Properties predicted by machine learning for possibly hypothetical materials (not calculations)

ML-r2SCAN gives the Li1 Ru1 Si1 Ta1(100) surface [F-43m] (from the bulk band edges) an ionization energy of 3.68 eV.
ML-r²SCAN+rVV10 gives the Ni–Ta antisite pair in Ni2 Ta1 Te2 [Pnma] (charge: 0) an energy cost of swapping two nearby atoms of 2.84 eV.
ML-r²SCAN+rVV10 gives Ag2NpSiSe4 [P2/m] an estimated E_gap of 0.00 eV.
ML-r²SCAN+rVV10 gives C39N37Si24 glass (density 2.755 g/cm³) (remark: a learned potential made the glass) a Young's modulus of 247 GPa.
ML-r2SCAN predicts that the Ge1 Mn4 S8(0001) surface [R-3m] has a surface energy per unit area of 0.18 J m⁻².
ML-r²SCAN with HSE06 band edges gives Zn on Mg's site in Mg5ZnO6 [C2/m] (remark: further charges may be stable) an E(0/+) - E_VBM of 0.69 eV.
ML-r2SCAN predicts that an amorphous SiO2–HfO2 dielectric stack incorporating a layer of Ag–Tl–O with cation fractions of 50% Ag and 50% Tl (remark: a learned potential made the glass; this method failed a lab check; the HfO2 is largely crystalline) has a change in threshold voltage of -1.009 V.
ML-r2SCAN predicts that Cu1 S4 Ti2 [Fd-3m] has a shear modulus of 40.1 GPa.
ML-r2SCAN gives ZnGaF6 [Fm-3m] (remark: without LO-TO splitting) a highest phonon wavenumber at q = 0 (without LO–TO splitting) of 577 1/cm.
ML-r²SCAN+rVV10 gives amorphous Al69P31 oxide (remark: a learned potential made the glass) a Young's modulus of 102 GPa.
ML-r2SCAN predicts that Co6 Pb1 Rh27 Ta2 Zn3 [P-3m1] has an estimated E_gap of 0.00 eV.
ML-r²SCAN+rVV10 predicts that amorphous Sn11Sb89 (remark: a learned potential made the glass) has a density of 6.22 g/cc.